Estimates from a network trained on simulations:

- SrZrO3 (R-3), (11-20) surface plane, from the bulk band edges: ML-HSE06 E_vac − E_VBM 6.98 eV